# Approximate values from a learned model for real and hypothetical materials (not calculations)

[ML-DFT (r2SCAN)] Ga₂SbAs (I4̄2d), (110) facet, from the bulk band edges: E_vac − E_VBM = 4.87 eV
[ML-DFT (r2SCAN)] amorphous Al₂O₃ covered by Ir₃Tc (remark: a learned potential made the glass): unrelaxed W_sep = 1.67 J m⁻²
[ML-r2SCAN+D3] melt-quenched amorphous S₀.₆₁Sb₀.₁₅Se₀.₁₂As₀.₀₆Te₀.₀₆ (remark: a learned potential made the glass): formation energy = -0.03 eV atom⁻¹
[ML-DFT (r2SCAN)] SnReF₆ (Fm3̄m): E_f = -2.34 eV atom⁻¹
[ML-r2SCAN+rVV10] tetragonal TiAl₃(001)/trigonal SiO₂(101̄0) stack (remark: this method failed a lab check): interface separation energy = 2.88 J m⁻²
[an ML model of a dielectric-dependent hybrid+SOC] β-Al₁.₂₅In₀.₅Ga₀.₂₅O₃–β-(InₓGa₁₋ₓ)₂O₃ (x = 0.125) heterointerface, pseudomorphic on β-Al₀.₂₅Ga₁.₇₅O₃(001) (remark: this method failed a lab check): valence-band edge of β-Al₁.₂₅In₀.₅Ga₀.₂₅O₃ above that of β-In₀.₂₅Ga₁.₇₅O₃ = -0.12 eV
[ML-DFT (r2SCAN)] MgTiN₂ (Pna2₁), (210) facet: E_surf = 1.94 J m⁻²
[ML-DFT (r2SCAN)] Zn₃Ga₅Pd₁₂Pt₁₈Au₂ (C2/m): free-carrier plasma frequency = 3.58 eV
[ML-r2SCAN+rVV10] LuTeS (P3), (0001) facet: E_vac − E_VBM = 5.57 eV
[ML-DFT (r2SCAN)] Y6NiSn2 (P-62m): rigidity modulus = 32.5 GPa
[ML-r2SCAN+rVV10] 2L-LuAgAs₂Se₆ (remark: this method failed a lab check): separation work = 0.280 J m⁻²
[ML-r2SCAN+rVV10] 2L-MnSb₂Se₄ (remark: this method failed a lab check): separation work = 0.307 J m⁻²
[ML-HSE06+SOC] In₀.₁₂₅Al₀.₂₅Ga₀.₆₂₅N–AlₓGa₁₋ₓN (x = 0.125) heterointerface, pseudomorphic on GaN(101̄0) (remark: this method failed a lab check): conduction-band edge of Al₀.₁₂₅Ga₀.₈₇₅N above that of In₀.₁₂₅Al₀.₂₅Ga₀.₆₂₅N = 0.20 eV
[ML-hybrid DFT (HSE06)] amorphous Ga89Y11 oxynitride with 22% N (remark: a learned potential made the glass): predicted E_gap (incl. tail states) = 3.42 eV
[ML-DFT (r2SCAN)] Ca₂Rh₅Si₄ (Fmmm): bulk elastic modulus = 138 GPa
[ML-DFT (r2SCAN)] TiLu₂Nb₆ (Pna2₁): E_f = 0.09 eV atom⁻¹
[ML-DFT (r2SCAN)] MgIn₂HfO₆ (R3): electron effective mass = 0.34 m_0
[ML-r2SCAN+D3] melt-quenched amorphous Se₀.₇₆Ge₀.₁₅Si₀.₀₉ (remark: a learned potential made the glass): formation energy = -0.18 eV atom⁻¹
[ML-r2SCAN+rVV10 with HSE06 band edges] cubic LiBr(100)/rhombohedral YOF(0001) heterostructure: valence-band edge of LiBr above that of YOF = 1.08 eV
[ML-DFT (r2SCAN)] CsPaOS₂ (P4/mmm): effective mass of holes = 0.66 m_0
[ML-DFT (r2SCAN)] ScFeMgP₂ (I4̄m2): free-carrier plasma frequency = 2.24 eV
[an ML model of the study of a defect (r2SCAN, against HSE06's band edges)] MgCdGe₂P₄ (I4̄), substitutional K impurity at the Cd site (remark: further charges may be stable): defect formation energy E_f (EF at midgap, most favorable chemical potentials) = 2.74 eV
[ML-r2SCAN+U] Ba₃Ca₃V₇O₂₃ (P3̄), neutral O vacancy defect, oxygen-rich environment: formation enthalpy = 3.07 eV
[ML-DFT (r2SCAN)] V5S6 (P-31c), (10-12) surface: E_surf = 1.00 J m⁻²
[ML-r2SCAN+rVV10 with HSE06 band edges] Sb(0001)/single-layer GaTe junction (remark: this method failed a lab check): Schottky barrier to the conduction band = 0.53 eV
[ML-r2SCAN on a learned potential's paths] orthorhombic BaGeO₃, Vac_{Ba} migration, ion charge: 2, path: the easiest: migration barrier Em = 0.93 eV
[ML-DFT (r2SCAN)] Ca3Mg3W2O12 (P1): rigidity modulus = 78 GPa
[ML-r2SCAN+rVV10 with HSE06 band edges] monolayer Sb2Te3 on Ag(100) (remark: this method failed a lab check): Schottky barrier to the conduction band = -0.30 eV
[ML-DFT (r2SCAN)] Ti₃SiN (Cmcm), (130) facet: vacuum work function = 4.05 eV
[ML-r2SCAN with HSE06's shift] melt-quenched amorphous Se₀.₆₅S₀.₂₆Ge₀.₀₉ (remark: a learned potential made the glass; this method failed a lab check): predicted band gap energy by the Tauc method = 1.74 eV
[ML-r2SCAN+rVV10] SiSe₃ (P2₁): electron effective mass = 0.87 m_0
[ML-hybrid DFT (HSE06)] RaLa₂PtO₅ (P4/mbm): predicted band gap = 3.77 eV